Estimated by a model fitted to DFT

ML-r²SCAN+rVV10 predicts that a film of Ta₄AlC₃(0001) on LuMg(111) has a work of interfacial separation of 3.3 J/m^2.
ML-r²SCAN+rVV10 gives a film of Cu(100) on Mg₂Ge(110) (remark: this method failed a lab check: work of separation) a work of interfacial separation of 2.3 J/m^2.